| crystal | symmetry | case | theory | surface energy σ [J/m²] |
|---|---|---|---|---|
| Mn6Ni4Sn5 | Pnna | (010) surface | ML-r2SCAN | 1.18 |
| Rh₃PdSi₂ | No. 26 | (010)-oriented surface | ML-r2SCAN | 2.00 |
| TmPdIn₅ | No. 2 | (010)-oriented surface | ML-r2SCAN | 0.75 |
| Sc5Bi4P | I4/m | (110) surface | ML-r2SCAN+rVV10 | 0.83 |
| Hf3InN | Pm-3m | (100) surface | ML-r2SCAN | 1.48 |
| As₃Se₄ | No. 166 | (0001)-oriented surface | ML-r2SCAN+rVV10 | 0.17 |
| Cu₃SiO₃ | No. 1 | (232)-oriented surface | ML-r2SCAN+rVV10 | 0.84 |
| TiTaN₃ | No. 62 | (121)-oriented surface | ML-r2SCAN+rVV10 | 1.42 |
| Fe₂O₂Te | No. 139 | (104)-oriented surface | ML-r2SCAN | 0.43 |
| NdAlO3 | R-3c | (01-18) surface | ML-r2SCAN+rVV10 | 1.90 |
| Zr₈Ag | No. 139 | (001)-oriented surface | ML-PBEsol | 1.62 |
| WH | No. 225 | (100)-oriented surface | ML-r2SCAN | 1.39 |